Estimated by a model fitted to DFT

β-Ga2O3, Cr_{i}-Y_{Ga} pair by ML-predicted HSE06 -> binding energy (positive if they attract) (between neutral defects) 0.19 eV
θ-Al2O3 (C2/m), F_{i}-P_{O} pair by ML-HSE06 (remark: shallow levels aren't counted) -> transition level above valence band (+4/+3) 0.75 eV
Ge, Si_{Ge}-Ru_{Ge} pair by ML-estimated HSE06 (remark: shallow levels aren't counted) -> transition level above valence band (+1/0) 0.49 eV
GaAs, interstitial rhenium diffusion, doubly positive by ML-HSE06 -> migration barrier 1.19 eV
Si, Cu_{i}-P_{Si} pair by ML-HSE06 (remark: shallow levels aren't counted) -> transition level below conduction band (+2/+1) 0.61 eV
wurtzite ZnO (P63mc), vacancy of O next to interstitial Co by surrogate HSE06 -> binding energy (positive if they attract) (v_O(+2) + Co_i(+2) → v_O–Co_i(+4)) -1.53 eV
3C-SiC (F-43m), N_{i}-Li_{i} pair by estimated HSE06 -> binding energy (positive if they attract) (Li_i(+1) + N_i(+1) → Li_i–N_i(+2)) 0.1 eV
baddeleyite (ZrO2), Mo_{Zr}-Ag_{Zr} pair by estimated HSE06 (remark: shallow levels aren't counted) -> transition level above valence band (-1/-2) 3.39 eV
monoclinic HfO2, Sr_{Hf}-Si_{O} pair by ML-predicted HSE06 -> binding energy (positive if they attract) (Si_O(-2) + Sr_Hf(-2) → Si_O–Sr_Hf(-4)) -0.85 eV
ZnS (F-43m), rhenium–vacancy pair moving on the zinc sublattice, zinc-blende, doubly negative by ML-predicted r2SCAN -> migration barrier 1.71 eV
TaC (Fm-3m), manganese–vacancy pair moving on the carbon sublattice, rock-salt by estimated r2SCAN -> migration barrier 4.31 eV
ZnSe (F-43m), Sb migration by the interstitial mechanism, zinc-blende, charge -1 by ML-estimated HSE06 -> migration barrier 0.73 eV
molybdenite (MoS2) (P63/mmc), Sc_{Mo}-N_{S} pair by estimated HSE06 (remark: shallow levels aren't counted) -> transition level above valence band (-2/-3) 1.26 eV
alpha-quartz SiO2, vanadium interstitial defect complexed with a copper interstitial defect by ML-predicted HSE06 -> binding energy (positive if they attract) (Cu_i(+1) + vanadium_i(+1) → Cu_i–vanadium_i(+2)) -0.69 eV
C (Fd-3m), Al on C's site next to Mo on C's site by estimated HSE06 (remark: shallow levels aren't counted) -> transition level above valence band (0/-1) 4.53 eV
bixbyite Y2O3, Sb_{Y}-S_{O} pair by ML-HSE06 -> binding energy (positive if they attract) (S_O(+2) + Sb_Y(+2) → S_O–Sb_Y(+4)) -0.48 eV